* Ba2CP (I-42d): ML-DFT-r2SCAN vibrational free energy at 200 K 5.6 meV atom⁻¹
* Ca16NiS15 (Im-3m): ML-DFT-r2SCAN vibrational free energy at 200 K 19.4 meV atom⁻¹
* C4H10CaCl4F6N2 (C2/c): ML-r²SCAN+rVV10 vibrational free energy at 200 K 162.3 meV atom⁻¹
* Li(TeH3)Ag3H8 (Cc): ML-r²SCAN+rVV10 vibrational free energy at 200 K 136.3 meV atom⁻¹
* CdIn2Te2Se2 (P63/m): ML-r²SCAN+rVV10 vibrational free energy at 200 K -17.9 meV atom⁻¹
* AlRhGa (F-43m): ML-DFT-r2SCAN vibrational free energy at 200 K 13.3 meV atom⁻¹
* GeCuHfS3 (Cmcm): ML-DFT-r2SCAN vibrational free energy at 200 K 11.3 meV atom⁻¹
* KCd4Ga5S12 (P1): ML-r²SCAN+rVV10 vibrational free energy at 200 K 13.1 meV atom⁻¹
* C5H9NO2BiMo (P21): ML-r²SCAN+rVV10 vibrational free energy at 200 K 189.8 meV atom⁻¹
* MgFeInO4 (P21/m): ML-DFT-r2SCAN vibrational free energy at 200 K 57.2 meV atom⁻¹
* Cs4AlSbH4 (P-1): ML-DFT-r2SCAN vibrational free energy at 200 K 37.1 meV atom⁻¹
* BaLaSbIrF14 (P21): ML-DFT-r2SCAN vibrational free energy at 200 K 31.2 meV atom⁻¹
* Hf2Pd2GaSb (I-42d): ML-DFT-r2SCAN vibrational free energy at 200 K 1.7 meV atom⁻¹
* YGaLiAl2Si3O12(OH) (P21/m): ML-DFT-r2SCAN vibrational free energy at 200 K 95.6 meV atom⁻¹
* BiPO4 (Pna21): ML-r²SCAN+U vibrational free energy at 200 K 68.9 meV atom⁻¹
* Mg5ZnIn (P4/mmm): ML-DFT-r2SCAN vibrational free energy at 200 K 5.2 meV atom⁻¹
* Mg2Cu3O4F2 (I4/mmm): ML-DFT-r2SCAN vibrational free energy at 200 K 49.5 meV atom⁻¹
* Ba2N2F (C2/c): ML-DFT-r2SCAN vibrational free energy at 200 K 25.7 meV atom⁻¹
* Nd3Bi2Se (P-3m1): ML-r²SCAN+rVV10 vibrational free energy at 200 K -20.0 meV atom⁻¹
* Ga2CrO5 (C2/c): ML-r²SCAN+U vibrational free energy at 200 K 66.7 meV atom⁻¹
* iron rhodium (FeRh) (Cmcm): ML-DFT-r2SCAN vibrational free energy at 200 K 14.4 meV atom⁻¹
* Rb2H6TeO6Br2 (R3): ML-DFT-r2SCAN vibrational free energy at 200 K 122.5 meV atom⁻¹
* Tl2KScF6 (Fm-3m): ML-r²SCAN+U vibrational free energy at 200 K -0.5 meV atom⁻¹
* PdNF (P-1): ML-r²SCAN+rVV10 vibrational free energy at 200 K 51.3 meV atom⁻¹
* Rb2SrV4Se12 (P4/nbm): ML-DFT-r2SCAN vibrational free energy at 200 K -4.9 meV atom⁻¹
* Li4CuTcSbH6 (P63mc): ML-DFT-r2SCAN vibrational free energy at 200 K 109.4 meV atom⁻¹
* Ba2CuO3 (Immm): ML-DFT-r2SCAN vibrational free energy at 200 K 23.8 meV atom⁻¹
* CrCu2P2 (I4/mmm): ML-DFT-r2SCAN vibrational free energy at 200 K 20.8 meV atom⁻¹
* NaNi3Al4O12 (C2/m): ML-DFT-r2SCAN vibrational free energy at 200 K 77.8 meV atom⁻¹
* Na(H2SO3)(HSO3) (Pc): ML-DFT-r2SCAN vibrational free energy at 200 K 123.2 meV atom⁻¹
* Gd2HfO5 (Pnma): ML-DFT-r2SCAN vibrational free energy at 200 K 44.9 meV atom⁻¹
* Ca3TmO6 (Cm): ML-DFT-r2SCAN vibrational free energy at 200 K 44.2 meV atom⁻¹